Task: estimate the ML-r2SCAN+rVV10 with HSE06 band edges result for Fm-3m YSb(100) on P-4m2 AlInP2(100) [zincblende (110)] (remark: this method failed a lab check).
Answer: electron barrier height 1.0 eV

Task: estimate the ML-r2SCAN+D3 result for Ga<sub>18</sub>Ge<sub>14</sub>Se<sub>68</sub> glass (remark: a learned potential made the glass).
Answer: predicted energy gap excluding band tails 1.6 eV